# Learned estimates of DFT results for real and hypothetical materials

SrZr₀.₇₅Sn₀.₂₅O₃/Ca₀.₅Pb₀.₅SnO₃ heterostructure, (001) orientation, at the in-plane lattice constant of K₀.₅Na₀.₅Ta₀.₂₅Nb₀.₇₅O₃
functional: an ML model of a dielectric-dependent hybrid + SOC
remark: this method failed a lab check
hole barrier from the first layer into the second: -1.33 eV

Cs₃TeO₄Br [P4̄3m, #215]
functional: ML-HSE06
predicted band gap: 4.71 eV